These calculated values have been blurred a little, so none is exact

## wurtzite GaN, Mn-N pair (Mn_Ga–N_i)
approximate HSE06 results
complex binding energy for Mn_Ga^-1 + N_i^0 ⇌ (Mn_Ga–N_i)^-1 (positive if bound): 0.77 eV

## m-HfO2, N-Nb pair (NO–NbHf)
approximate HSE06 results
complex binding energy for N_O^+2 + Nb_Hf^+1 ⇌ (N_O–Nb_Hf)^+3 (positive if bound): -1.06 eV